Estimated by a model fitted to DFT

Q: What does estimated r2SCAN+rVV10 give for rhombohedral Y<sub>2</sub>C(0001)/ζ-Fe2N-type W<sub>2</sub>C(010)?
A: The work of separation W<sub>sep</sub> is 3.36 J/m^2.

Task: estimate the estimated r2SCAN+rVV10 result for bct In(101)/orthorhombic FeAl<sub>3</sub>Si<sub>2</sub>(001).
Answer: work of separation W<sub>sep</sub> 1.75 J/m^2

Q: What does estimated r2SCAN+rVV10 give for full-Heusler Co<sub>2</sub>FeAl(100)/orthorhombic Ru<sub>5</sub>Si<sub>3</sub>(010)?
A: The work of separation W<sub>sep</sub> is 4.08 J/m^2.

Q: What does estimated r2SCAN+rVV10 give for rhombohedral Pt<sub>3</sub>Te<sub>4</sub>(0001)/tetragonal BaTiO<sub>3</sub>(100) (remark: this method failed a lab check: work of separation)?
A: The work of separation W<sub>sep</sub> is 0.48 J/m^2.

Task: estimate the estimated r2SCAN+rVV10 result for the Sn(100)/PtCoO<sub>2</sub>(01−12) interface (remark: this method has passed no lab check, and failed one on pairs that react).
Answer: work of separation W<sub>sep</sub> 1.49 J/m^2

Q: What does estimated r2SCAN+rVV10 give for orthorhombic PtGe<sub>2</sub>(110)/hexagonal WS<sub>2</sub>(0001) (remark: this method failed a lab check: work of separation)?
A: The work of separation W<sub>sep</sub> is 0.29 J/m^2.

Q: What does estimated r2SCAN+rVV10 give for hexagonal Sc<sub>5</sub>Si<sub>3</sub>(10-10)/rhombohedral KLaO<sub>2</sub>(10-14) (remark: this method failed a lab check: work of separation)?
A: The work of separation W<sub>sep</sub> is 1.19 J/m^2.

Task: estimate the estimated r2SCAN+rVV10 result for tetragonal VNi<sub>3</sub>(101)/hexagonal GaS(0001) (remark: this method failed a lab check: work of separation).
Answer: work of separation W<sub>sep</sub> 1.57 J/m^2

Q: What does estimated r2SCAN+rVV10 give for tetragonal PbClF(001)/chalcopyrite MgGeP<sub>2</sub>(001)?
A: The work of separation W<sub>sep</sub> is 0.57 J/m^2.

Q: What does estimated r2SCAN+rVV10 give for cubic MgPd(110)/tetragonal Si<sub>3</sub>Ge(210) [diamond structure (310)] (remark: this method failed a lab check: work of separation)?
A: The work of separation W<sub>sep</sub> is 2.24 J/m^2.

Q: What does estimated r2SCAN+rVV10 give for Au(001) on NiSi(210) (MnP structure) (remark: this method has passed no lab check, and failed one on pairs that react)?
A: The work of separation W<sub>sep</sub> is 2.69 J/m^2.

Q: What does estimated r2SCAN+rVV10 give for cubic ThN(100)/cubic HfO<sub>2</sub>(111) (remark: this method failed a lab check: work of separation)?
A: The work of separation W<sub>sep</sub> is 1.52 J/m^2.

Q: What does estimated r2SCAN+rVV10 give for face-centered cubic Pt(100)/cubic Nb<sub>3</sub>Ge(110)?
A: The work of separation W<sub>sep</sub> is 6.09 J/m^2.

Q: What does estimated r2SCAN+rVV10 give for orthorhombic SrH<sub>2</sub>(100)/tetragonal CaMoO<sub>4</sub>(001)?
A: The work of separation W<sub>sep</sub> is 0.93 J/m^2.

Q: What does estimated r2SCAN+rVV10 give for B3 AlSb(110)/cubic CuI(110)?
A: The work of separation W<sub>sep</sub> is 0.88 J/m^2.

Task: estimate the estimated r2SCAN+rVV10 result for orthorhombic Pd<sub>2</sub>B(010)/NiAs-type RhTe(10-10).
Answer: work of separation W<sub>sep</sub> 1.52 J/m^2